Estimates, from a fitted model

Columns: ML-estimated C_13 [GPa]; ML-estimated Debye temperature θ_D [K]
Gd2TiCl2 is 23.6 220
Al0.92Sc0.08N is 113 890
GaPSe4 is 22.4 200
SbSe is 25.5 190
Hf0.9Ti0.1 is 67 230
ZnH2 is 16.4 330
H2Zn0.93In0.07O2 is 28.6 350
BaSmMg3AlO7 is 73 510
Sr(HO)2 is 10.4 340
Ba2Mg is 9.1 140
Pd(AlF4)F is 44.3 420
NiZn(CO3)2 is 85 570
SrBrCl (#129) is 23.7 220
ErAl1.47Pt0.2 is 48.7 340
NiH2 is 116 590
AgGa0.95In0.05S2 is 58 250
Yb2CoP2CO11 is 63 430
Ru2B is 219 480
HN3 is 8.0 270
NaErF4 is 47.6 360
Mg0.1Fe0.9CO3 is 77 520
CuBrF is 13.7 190
GdAs2 is 45.0 280
CPb is 49.3 250
Ca5Sb3O12F (#176) is 69 440
Sc11Si10 is 75 560
InSbS4 is 18.6 210
CrCO3 is 88 650
Na6Mn2Zn6S5Cl12 is 20.6 230
Na2(N3)I is 13.3 230
CoCl3 is 13.5 230
Fe0.94Ni0.06F2 is 88 430